Surrogate-model predictions

1. Pnma SrHfO3(001) on Pnma LaScO3(001): ML-predicted r²SCAN+rVV10 work of separation W_sep 3.21 J/m^2